Estimated by a model fitted to DFT

hafnon, HfSiO4, Cu_Hf-Sn_Hf pair / ML-estimated HSE06 / energy lowering upon pairing, Cu_Hf(-1) + Sn_Hf(0) → Cu_Hf–Sn_Hf(-1): 0.19 eV
rock-salt MgO, interstitial Be next to interstitial F / estimated HSE06 / binding energy associated with Be_i(+2) + F_i(0) → Be_i–F_i(+2): 0.48 eV